Surrogate-model predictions

ML-predicted r2SCAN+rVV10 run on Au(111)/rock salt-type ScN(001) (remark: this method failed its lab check) finished: work of separation = 1.2 J/m²